These calculated values have been blurred a little, so none is exact

compound & space group & case & theory & transition level above valence band (-1/-3) [eV] \\
\hline
polar orthorhombic HfO₂ & Pca2₁, no. 29 & defect pair of strontium replacing hafnium and scandium replacing hafnium & approximate HSE06 & 1.62 \\